RbPrS2 in R-3m, at 300 K by ML-r2SCAN+rVV10 => volumetric heat capacity at constant volume 1.33 MJ/(m³ K)
MgSiNP in Cc, calculated at 300 K by ML-r2SCAN+rVV10 => volumetric heat capacity at constant volume 1.98 MJ/(m³ K)
HgSrTe2 in I-42d, calculated at 300 K by ML-r²SCAN => volumetric heat capacity at constant volume 1.04 MJ/(m³ K)
Cr2TeO6 in P42/mnm, at 300 K by ML-r2SCAN+U => volumetric heat capacity at constant volume 2.75 MJ/(m³ K)